Machine-learning estimates, not calculations

{"formula": "P42/mnm Ti2N(111) on Cmcm Hf3AlN(001)", "xc": "ML-estimated r2SCAN+rVV10", "W_sep [J/m²]": 3.7}
{"formula": "MoB2(10-14)/MnPS3(001) junction", "xc": "ML-estimated r2SCAN+rVV10", "remark": "this method failed a lab check: work of separation", "W_sep [J/m²]": 0.8}
{"formula": "HfB12(110)/K2Se(110) junction", "xc": "ML-estimated r2SCAN+rVV10", "remark": "this method failed a lab check: work of separation", "W_sep [J/m²]": 1.6}
{"formula": "I-42d CuGaSe2(101) on Fm-3m GeTe(110)", "xc": "ML-estimated r2SCAN+rVV10", "W_sep [J/m²]": 0.6}